Estimated by a model fitted to DFT

| Formula | Symmetry | Case | Method | Remark | Result |
|---|---|---|---|---|---|
| 4H-SiC | - | complex of a missing Si atom and an extra, interstitial Cu atom | ML-HSE06 | shallow levels aren't counted | ε(+1/0) − E_V 0.24 eV |
| bixbyite In2O3 | - | one Zn atom in place of a host In atom with the P_In substitutional defect as its nearest neighbour | ML-HSE06 | shallow levels aren't counted | (+2/+1) level measured from the valence band maximum 0.5 eV |
| alpha-quartz SiO2 | P3221 | 1NN complex of I substituting for O with a single Mg atom replacing Si | ML-predicted HSE06 | shallow levels aren't counted | position of the +2/+1 level above the VBM 1.24 eV |
| α-Al2O3 | - | chlorine atom at an interstitial site next to an extra, interstitial oxygen atom | ML-estimated HSE06 | shallow levels aren't counted | location of ε(+1/0) above the valence band edge 3.11 eV |
| zinc-blende GaAs | - | nearest-neighbour configuration of an extra N atom between lattice sites and B at a site normally held by Ga | estimated HSE06 | shallow levels aren't counted | transition level above valence band (0/-1) 0.64 eV |